Within ML-r²SCAN, Nb2Zr4C3P3 (space group C2/c) is found to have a ΔHf of -1.15 eV atom⁻¹.